Approximate values from a learned model for materials that may not exist (not calculations):

With ML-DFT (r2SCAN), we obtain for WSi on amorphous HfO2 (remark: a learned potential made the glass) a work of adhesion W_ad for rigid separation of 1.60 J m⁻². Calculations on BaSi3/ZrO2, interfacial oxygen 4.5 nm⁻² with ML-DFT (r2SCAN) (remark: a learned potential made the glass) yield a work of adhesion W_ad for rigid separation of 2.68 J m⁻². With ML-DFT (r2SCAN), we obtain for largely disordered Tl on amorphous Al2O3 (remark: a learned potential made the glass) a work of adhesion W_ad for rigid separation of 0.32 J m⁻². With ML-DFT (r2SCAN), we obtain for LuZr/SiO2 (remark: a learned potential made the glass) a work of adhesion W_ad for rigid separation of 3.19 J m⁻². With ML-DFT (r2SCAN), we obtain for crystalline NbTaN2/ZrO2 (remark: a learned potential made the glass) a work of adhesion W_ad for rigid separation of 2.14 J m⁻². With ML-DFT (r2SCAN), we obtain for largely disordered PbTa/ZrO2 (remark: a learned potential made the glass) a work of adhesion W_ad for rigid separation of 1.12 J m⁻². Calculations on Rh3Ti/ZrO2, interfacial oxygen 2 nm⁻² with ML-DFT (r2SCAN) (remark: a learned potential made the glass) yield a work of adhesion W_ad for rigid separation of 3.18 J m⁻². With ML-DFT (r2SCAN), we obtain for CoZn/SiO2 (remark: a learned potential made the glass) a work of adhesion W_ad for rigid separation of 0.25 J m⁻².